* SrZnS₂ (Pnma, orthorhombic): ML-r²SCAN+U+rVV10 shear modulus μ 27.3 GPa
* InCr₃Te₃ (P6₃/m, hexagonal): ML-r2SCAN meta-GGA shear modulus μ 15.5 GPa